Learned estimates of DFT results for materials that may not exist (not first-principles results):

NaSrSb [Pnma], Vac_Sr (q = 0) center, under strontium-rich conditions by ML-DFT-r2SCAN -> formation energy 3.7 eV
Ti3SnO8 [Immm], Ir on Ti's site by an ML model of the study of a defect (r2SCAN, against HSE06's band edges) (remark: further charges may be stable) -> defect's formation energy in mid-gap, under the growth that favours it 0.4 eV